Rough figures, taken from calculations and perturbed at random.

For the (2−/4−) thermodynamic transition level below the conduction band edge of a Sn-for-Hf substitution next to a Sr-for-Hf substitution in monoclinic HfO₂ (remark: some electrons of Sn_Hf–Sr_Hf(-4) may be the host's own), approximate DFT-HSE06 yields 0.7 eV.
Method: approximate DFT-HSE06; property: (0/−) thermodynamic transition level below the conduction band edge; structure: Hf on Si's site next to Mg on Si's site in β-Si3N4 (P63/m); value: about 5.39 eV.
Question: For Zn on Cu's site next to Zn on Cu's site in Cu2O (Pn-3m) (remark: the host may rearrange around Zn_Cu–Zn_Cu(-1)), what is the (0/−) thermodynamic transition level below the conduction band edge in approximate DFT-HSE06? Answer: 0.07 eV.
Turning to a La-for-Zr substitution next to a N-for-O substitution in monoclinic ZrO₂, the approximate DFT-HSE06 (0/2−) thermodynamic transition level below the conduction band edge amounts to about 3.12 eV.
The predicted (0/2−) thermodynamic transition level below the conduction band edge for a B-for-Mg substitution next to H at an interstitial site in Mg1 O1 (remark: at or just beyond a band edge in HSE06), using approximate PBE0, is about 0.5 eV.
Approximate DFT-HSE06 puts the (−/2−) thermodynamic transition level below the conduction band edge for an Al-for-Zr substitution next to a F-for-O substitution in monoclinic ordered Hf₀.₅Zr₀.₅O₂ (No. 7, an ordered alloy) at about 0.0 eV.
With exchange and correlation described by approximate DFT-HSE06, the (5+/4+) thermodynamic transition level below the conduction band edge for an In-for-Ga substitution next to a N-for-O substitution in β-Ga₂O₃ (remark: In_Ga–N_O(+5) can rearrange into a lower defect; the host may rearrange around In_Ga–N_O(+5); In_Ga–N_O(+5) may not be converged; In_Ga–N_O(+4) can rearrange into a lower defect; In_Ga–N_O(+4) has rearranged away from the named sites; In_Ga–N_O(+4) may not be converged; the host may rearrange around In_Ga–N_O(+4)) is 4.10 eV.
If approximate DFT-HSE06 is used for a La-for-Ca substitution next to an Y-for-Ca substitution in fluorite CaF₂ (remark: the host may rearrange around La_Ca–Y_Ca(0)), the resulting (+/0) thermodynamic transition level below the conduction band edge is 2.00 eV.
Modelling a Mg-for-Hf substitution next to a Ta-for-Hf substitution in monoclinic ordered Hf₀.₅Zr₀.₅O₂ (No. 7, an ordered alloy) with approximate DFT-HSE06, one finds that the (0/−) thermodynamic transition level below the conduction band edge is about 4.06 eV.
For an Al-for-Sc substitution next to a N-for-O substitution in cubic Sc₂O₃ (remark: the host may rearrange around Al_Sc–N_O(+3)), the (4+/3+) thermodynamic transition level below the conduction band edge at the approximate DFT-HSE06 level of theory is 4.28 eV.
Approximate DFT-HSE06 puts the (0/−) thermodynamic transition level below the conduction band edge for an In substitutional next to a monovacancy in Ge at 0.74 eV.
